Predictions of a model fitted to DFT (not simulated directly):

Within ML-r2SCAN+rVV10 with HSE06 band edges, monolayer MoSe2 on VN(100) (remark: this method failed a lab check) is found to have an electron barrier of 0.34 eV.
Within ML-r2SCAN+rVV10 with HSE06 band edges, monolayer MoTe2 on Au(111) (remark: this method failed a lab check) is found to have an electron barrier of 0.62 eV.
Within ML-r2SCAN+rVV10 with HSE06 band edges, monolayer ZrNCl on CuZn(110) (remark: this method failed a lab check) is found to have an electron barrier of 0.26 eV.
Within ML-r2SCAN+rVV10 with HSE06 band edges, the monolayer phosphorene/Pd(111) interface (remark: this method failed a lab check) is found to have an electron barrier of 0.50 eV.
the monolayer WSe$_{2}$/Pt(110) interface was studied in ML-r2SCAN+rVV10 with HSE06 band edges (remark: this method failed a lab check), where its electron barrier equals 1.02 eV.
the monolayer ZrSe$_{2}$/W(111) interface was studied in ML-r2SCAN+rVV10 with HSE06 band edges (remark: this method failed a lab check), where its electron barrier equals 0.34 eV.
the monolayer SnSe$_{2}$/CuZn(110) interface was studied in ML-r2SCAN+rVV10 with HSE06 band edges (remark: this method failed a lab check), where its electron barrier equals 0.28 eV.
Within ML-r2SCAN+rVV10 with HSE06 band edges, monolayer HfSe2 on PdTe2 (remark: this method failed a lab check) is found to have an electron barrier of 0.27 eV.
Within ML-r2SCAN+rVV10 with HSE06 band edges, the monolayer GeS/Pd(110) interface (remark: this method failed a lab check) is found to have an electron barrier of 1.14 eV.
Within ML-r2SCAN+rVV10 with HSE06 band edges, monolayer MoSe2 on Cu(100) (remark: this method failed a lab check) is found to have an electron barrier of 0.67 eV.
Within ML-r2SCAN+rVV10 with HSE06 band edges, monolayer BiOCl on Ta(111) (remark: this method failed a lab check) is found to have an electron barrier of -0.59 eV.
monolayer ZrS3 on TaN(100) was studied in ML-r2SCAN+rVV10 with HSE06 band edges (remark: this method failed a lab check), where its electron barrier equals 0.06 eV.
the monolayer phosphorene/Mo(110) interface was studied in ML-r2SCAN+rVV10 with HSE06 band edges (remark: this method failed a lab check), where its electron barrier equals 0.61 eV.
monolayer Bi2Se3 on ZrC(100) was studied in ML-r2SCAN+rVV10 with HSE06 band edges (remark: this method failed a lab check), where its electron barrier equals -0.85 eV.
Within ML-r2SCAN+rVV10 with HSE06 band edges, the monolayer ZrS$_{2}$/NbSe$_{2}$ interface (remark: this method failed a lab check) is found to have an electron barrier of 0.69 eV.
the monolayer ZrNCl/AuIn$_{2}$(111) interface was studied in ML-r2SCAN+rVV10 with HSE06 band edges (remark: this method failed a lab check), where its electron barrier equals 0.16 eV.
monolayer PtTe2 on Pb(100) was studied in ML-r2SCAN+rVV10 with HSE06 band edges (remark: this method failed a lab check), where its electron barrier equals 0.66 eV.
monolayer α-In2Se3 (octahedral In down) on Cd(10-10) was studied in ML-r2SCAN+rVV10 with HSE06 band edges (remark: this method failed a lab check), where its electron barrier equals -0.53 eV.
the monolayer ZrSe$_{3}$/Td-MoTe$_{2}$ interface was studied in ML-r2SCAN+rVV10 with HSE06 band edges (remark: this method failed a lab check), where its electron barrier equals 0.40 eV.
the monolayer PtTe$_{2}$/Sn(101) interface was studied in ML-r2SCAN+rVV10 with HSE06 band edges (remark: this method failed a lab check), where its electron barrier equals 0.70 eV.
the monolayer TiS$_{3}$/Cu(110) interface was studied in ML-r2SCAN+rVV10 with HSE06 band edges (remark: this method failed a lab check), where its electron barrier equals 0.20 eV.
monolayer SnS on Ga(010) was studied in ML-r2SCAN+rVV10 with HSE06 band edges (remark: this method failed a lab check), where its electron barrier equals 0.89 eV.
monolayer BiOI on RuAl(110) was studied in ML-r2SCAN+rVV10 with HSE06 band edges (remark: this method failed a lab check), where its electron barrier equals -0.47 eV.
the monolayer HfS$_{2}$/TaC(100) interface was studied in ML-r2SCAN+rVV10 with HSE06 band edges (remark: this method failed a lab check), where its electron barrier equals 0.25 eV.